Approximate values from a learned model (not simulated directly)

Crystal	Space group	Case	Functional	Remark	Result
Ti$_{22}$Zr$_{8.7}$Hf$_{2.7}$O$_{66.7}$ glass	-	-	ML-r2SCAN with HSE06's shift	a learned potential made the glass; this method failed a lab check	index of refraction (n) for 633 nm light 2.344
Hg2SnSiP4	I-4	-	ML-r²SCAN	-	effective d$_{33}$ along the optimum direction 1.8 pC/N
Mg4In6O13	Iba2	-	ML-r²SCAN	-	estimated direct band gap deformation potential ∂E$_{g}$,dir/∂ln V -3.73 eV
CdVN2	Pna21	-	ML-r2SCANh	-	mass density 5.91 g/cm³
Ra$_{2}$SbCl	R$\bar{3}$m	-	ML-r2SCAN+SOC	-	valence-band spin-splitting coefficient α 0.0000 eV Å
ScNi$_{2}$	Fd$\bar{3}$m	-	ML-r²SCAN	-	light transmittance τ$_{v}$ of a 10 nm layer 22.8 %
Y$_{5}$Lu$_{21}$Mg$_{29}$In$_{6}$	P$\bar{6}$m2	-	ML-r²SCAN	-	real relative permittivity (n² − k²) at 633 nm -7.4
CaNb2Ge3As3	Pmm2	-	ML-r²SCAN	-	imaginary dielectric function ε$_{2}$(633 nm) 18.9
ZnInF$_{3}$	R3m	300 K	ML-r²SCAN	-	lattice thermal diffusivity α$_{L}$ 0.60 mm²/s
In$_{x}$Al$_{1-x}$As (x = 0.375)/In$_{0.375}$Al$_{0.625}$As$_{0.9375}$Sb$_{0.0625}$ (substrate: InP(001))	-	-	ML-HSE06+SOC	-	estimated E$_{g}$(In$_{0.375}$Al$_{0.625}$As$_{0.9375}$Sb$_{0.0625}$) 1.48 eV
CoMnTi$_{2}$O$_{6}$	R3	-	ML-r2SCAN+U and HSE06	-	highest longitudinal-optic (LO) polar mode frequency 736 cm⁻¹
La4Ir2S	C2/m	-	ML-r²SCAN	-	interband contribution to ε$_{2}$ at 1.25 eV 18.2
marcasite-type NiSb$_{2}$(010) grown on orthorhombic TiGe$_{2}$(001)	-	-	ML-r2SCAN+rVV10	-	CPD 0.73 eV
HoAuGe	P6$_{3}$mc	-	ML-r²SCAN	-	elastic constant C$_{44}$ 58.8 GPa
Li$_{4}$HI$_{5}$	Cm	-	ML-r2SCAN+rVV10	-	elastic modulus 13.6 GPa
AgInTeS(010) surface	Cc	from the bulk band edges	ML-r2SCAN+rVV10	-	E$_{vac}$ − E$_{CBM}$ 4.84 eV
Y3Ir3Ga	Cmcm	-	ML-r²SCAN	-	T$_{D}$ 231 K
Ba$_{3}$LaGa$_{4}$	P4/mmm	-	ML-r²SCAN	-	real relative permittivity (n² − k²) at 633 nm -7.8
Co$_{7}$Ge$_{3}$	C2/m	-	ML-r²SCAN	-	elastic constant C$_{12}$ 147 GPa
BaLaBi	P6$_{3}$/mmc	-	ML-r2SCAN+rVV10	-	elastic modulus 47.9 GPa
MgGa2GeN4	I-42m	C on N's site	ML-HSE06	further charges may be stable	(1−/0) thermodynamic transition level below the conduction band edge 1.70 eV
GdZn11Pd2	Ibam	-	ML-r²SCAN	-	hyperbolic spectral bandwidth Δ(ħω) 0.000 eV
ScPdRuGa2	I-4m2	-	ML-r²SCAN	-	mass density 8.01 g/cm³
P-3m1 HfS2(0001) on P42/mnm MgF2(100)	-	-	ML-r2SCAN+rVV10	-	interface dipole barrier -0.03 eV